Surrogate-model predictions

At the estimated DFT-r2SCAN level, diffusion of the In$_\text{Zn}$-V$_\text{Zn}$ complex in zinc-blende ZnSe (-1 charge state) shows a migration barrier of 1.56 eV. According to estimated DFT-HSE06, tungsten hopping between interstitial positions in zinc-blende indium monophosphide (+2 charge state) has a migration barrier of 1.26 eV. At the ML-predicted DFT-r2SCAN level, antimony hopping between interstitial positions in α-quartz germanium(IV) oxide (+5 charge state) shows a migration barrier of 1.67 eV. According to estimated DFT-r2SCAN, manganese hopping between interstitial positions in ordered zinc-blende Si$_{0.5}$Ge$_{0.5}$ (+2 charge state) has a migration barrier of 0.74 eV. At the estimated DFT-r2SCAN level, tungsten hopping between interstitial positions in zinc-blende gallium monoarsenide (neutral) shows a migration barrier of 1.24 eV. According to ML-predicted DFT-HSE06, chlorine hopping between interstitial positions in hexagonal lanthanum sesquioxide (+1 charge state) has a migration barrier of 1.3 eV. According to surrogate DFT-HSE06, Cl migration by the vacancy mechanism in MgO (Fm-3m) (rock-salt, on O's site, paired with a vacancy of O, charge +1) has a migration barrier of 4.81 eV. According to ML-estimated DFT-r2SCAN, antimony hopping between interstitial positions in β-trisilicon tetranitride (-1 charge state) has a migration barrier of 0.35 eV.